Predictions of a model fitted to DFT (not first-principles results):

ML-r2SCAN meta-GGA run on Co2RuSc3 (space group P-3m1) finished: maximum plasma frequency = 3.67 eV
ML-r²SCAN + spin-orbit coupling run on C6H4Ag2N2O5 (space group P21/c) finished: r2SCAN band gap with spin-orbit coupling = 1.84 eV